Calculated results with some random noise added

compound  symmetry  system  method  remark  distance of the -3/-5 level below the conduction band [eV]
monoclinic HfO2  P21/c  vacancy of Hf next to interstitial H  approximate HSE06  the host may rearrange around v_Hf–H_i(-5); v_Hf–H_i(-5) may not be converged  0.41